1. SrO (space group Fm-3m), N on O's site: ML-r2SCAN with HSE06 band edges (remark: further charges may be stable) transition level above valence band (0/-1) 2.59 eV
2. orthorhombic magnesium germanium nitride (space group Pna21), point defect Li_{Mg}: ML-HSE06 (remark: further charges may be stable) transition level above valence band (0/-1) 0.79 eV
3. monoclinic Ag2 H6 N16 O8 (space group C2/m), point defect V_{N}: ML-r2SCAN+rVV10 with HSE06 band edges (remark: further charges may be stable) transition level above valence band (0/-1) 2.37 eV
4. AlAs (space group F-43m), Ge on As's site: ML-r2SCAN with HSE06 band edges (remark: further charges may be stable) transition level above valence band (0/-1) 0.56 eV
5. SiC (space group P63mc), Li on Si's site: ML-HSE06 (remark: further charges may be stable) transition level above valence band (0/-1) 0.86 eV
6. BaAg2SnSeS3 (space group P1), K on Ba's site: ML-r2SCAN+rVV10 with HSE06 band edges (remark: further charges may be stable) transition level above valence band (0/-1) 0.03 eV
7. tetragonal magnesium gallium oxide (space group P4122), point defect Zn_{Ga}: ML-HSE06 (remark: further charges may be stable) transition level above valence band (0/-1) 0.89 eV
8. SrGa2Sn2O8 (space group C2/m), Cr on Ga's site: ML-r2SCAN with HSE06 band edges (remark: further charges may be stable) transition level above valence band (0/-1) 4.25 eV